Machine-learning estimates, not calculations

Task: estimate the surrogate HSE06 result for the first-neighbour pair formed by a single N interstitial and As at a site normally held by Ga in β-Ga2O3 [C2/m].
Answer: binding energy of the neutral pair 0.92 eV

Q: What does estimated HSE06 give for a nearest-neighbor pair of a Co interstitial and a Co_i interstitial in silicon (remark: shallow levels aren't counted)?
A: The ε(+1/0) referenced to the valence band edge is 0.77 eV.

Q: What does surrogate HSE06 give for Cl on the O site paired with a O vacancy in the +1 charge state in zircon, ZrSiO4?
A: The migration barrier is 4.27 eV.

Q: What does estimated HSE06 give for B on the Y site paired with a Y vacancy in the -3 charge state in Y2O3 (bixbyite)?
A: The diffusion barrier is 2.21 eV.

Task: estimate the ML-HSE06 result for Al at the Si position neighboring vanadium in an interstitial position in β-Si3N4 (remark: shallow levels aren't counted).
Answer: transition level below conduction band (+1/0) 2.8 eV

Task: estimate the ML-estimated HSE06 result for W atom at an interstitial site with charge +1 in MoS2 (bulk 2H).
Answer: hopping barrier for long-range diffusion 1.48 eV

Task: estimate the ML-r2SCAN result for diffusing Ar interstitials with charge 0 in CdTe (zinc-blende).
Answer: energy barrier for diffusion (excluding formation) 0.77 eV

Q: What does ML-predicted HSE06 give for a single Mn interstitial with substitutional Te on the As site as its nearest neighbour in zinc-blende GaAs (remark: shallow levels aren't counted)?
A: The +2/+1 transition level relative to the CBM (downward) is 0.8 eV.

Q: What does estimated HSE06 give for an indium atom occupying a germanium site paired with an extra, interstitial beryllium atom in diamond-cubic Ge?
A: The binding energy evaluated at the conduction band's bottom is 0.25 eV.

Q: What does ML-predicted r2SCAN give for mobile interstitial Fe, q = +3 in litharge-type SnO?
A: The migration barrier is 0.67 eV.

Q: What does estimated HSE06 give for the 1NN complex of one B atom in place of a host Ga atom with C at an interstitial site in wurtzite GaN (remark: shallow levels aren't counted)?
A: The position of the +1/0 level above the VBM is 2.09 eV.

Q: What does surrogate HSE06 give for the nearest-neighbour pair of Ta occupying one Al site and C substituting for O in alpha-Al2O3 [R-3c] (remark: shallow levels aren't counted)?
A: The +1/0 level relative to the VBM is 3.89 eV.